Sr3Mg2Cu2 in C2/m / ML-r²SCAN / enthalpy of formation -0.03 eV/atom
Y10Mn3Co9Pd2Rh10 in C2 / ML-r²SCAN / enthalpy of formation -0.48 eV/atom
AsSe3 in R-3m / ML-r2SCAN+rVV10 / enthalpy of formation 0.12 eV/atom
Nd2Y2Hg3O9 in P2/c / ML-r2SCAN+rVV10 / enthalpy of formation -2.57 eV/atom